Values estimated by a neural network (not first-principles results)

Crystal  Space group  Case  Functional  Remark  Result
barium platinate  Pnma  (011) surface  ML-DFT-r2SCAN  -  ionization potential 3.63 eV
Zr$_{4}$Re$_{3}$  #191  -  ML-DFT-r2SCAN  -  bulk elastic modulus 181 GPa
BiScO3/AgTaO3 on PrScO3(001)  -  -  an ML model of a dielectric-dependent hybrid + spin-orbit coupling  this method failed a lab check  VBM of BiScO$_{3}$ relative to AgTaO$_{3}$ 0.10 eV
(011) ScTi$_{8}$O$_{6}$ surface  #13  -  an ML model of the study of adsorption in HSE06+D4 (starting from r2SCAN+rVV10's structures)  -  CO adsorption energy (HSE06+D4) -3.33 eV
non-crystalline Sc$_{0.73}$Si$_{0.27}$O$_{1.635}$  -  -  an ML model of a learned potential  -  mass density (ρ) 3.46 g cm⁻³
Cs2RbTeF  Imma  -  ML-DFT-r2SCAN  -  shear modulus μ 7.1 GPa
(001) Zr$_{3}$BiSe$_{4}$ surface  #121  -  ML-r2SCAN+rVV10  -  WF 4.33 eV
non-crystalline La$_{0.75}$Si$_{0.25}$O$_{x}$N$_{y}$ (N/(N+O) = 0.4)  -  -  ML-r2SCAN with HSE06's shift  a learned potential made the glass; this method failed a lab check  estimated E$_{g}$ (Tauc) 3.29 eV
NiAl  Fd-3m  (111) surface  ML-DFT-r2SCAN  -  energy of nitrogen adsorption with the regularized-restored SCAN (r²SCAN) functional -0.45 eV
(001) Hf$_{2}$SiPSe$_{2}$ surface  #115  -  ML-r2SCAN+rVV10  -  surface energy per unit area 0.21 J m-2
La$_{2}$Po$_{4}$O$_{11}$  #15  -  ML-DFT-r2SCAN  -  estimated E$_{g}$ 3.11 eV
(Lu,Pa)O$_{x}$-inserted amorphous SiO$_{2}$/HfO$_{2}$ (inserted cations: 50% Lu, 50% Pa)  -  -  ML-DFT-r2SCAN  a learned potential made the glass; this method failed a lab check; the HfO2 is largely crystalline  threshold-voltage change (ΔV$_{TH}$) -0.093 V